Machine-learning estimates, not calculations

{"formula": "monoclinic HfO2", "sg": "P21/c", "case": "Ti on Hf's site next to interstitial H", "xc": "estimated HSE06", "remark": "shallow levels aren't counted", "0/-2 thermodynamic level (from VBM) [eV]": 4.39}
{"formula": "monoclinic ZrO2", "case": "Cu interstitial beside W at a Zr site", "xc": "ML-predicted HSE06", "remark": "shallow levels aren't counted", "transition level above valence band (-2/-3) [eV]": 5.12}